H_i in Os2P2Th (P3221) was studied in ML-r2SCAN+rVV10, against HSE06's band edges, where its defect's deepest level, from the nearer band edge equals 0.168 eV. Y_Te in O4STe (Cc) was studied in ML-r2SCAN, against HSE06's band edges, where its defect's deepest level, from the nearer band edge equals 1.06 eV. Within ML-r2SCAN+rVV10, against HSE06's band edges, N_As in As7MnO2S6Si8 (P1) is found to have a defect's deepest level, from the nearer band edge of 0.293 eV. Within ML-r2SCAN, against HSE06's band edges, H_i in B1 CdO is found to have a defect's deepest level, from the nearer band edge of 0.059 eV.